formula & symmetry & functional & plasma frequency [eV] \\
\hline
Mn$_{2}$VAg$_{2}$S$_{3}$Br$_{2}$ & I$\bar{4}$ & ML-r2SCAN & 0.49 \\
Gd2Cu8Sn2Ge3 & R-3c & ML-r2SCAN & 3.19 \\
Se$_{4}$NiBSi$_{2}$ & P$\bar{6}$m2 & ML-r2SCAN & 2.55 \\
Y$_{2}$Mn$_{2}$Ge$_{2}$C & C2/m & ML-r2SCAN & 1.99 \\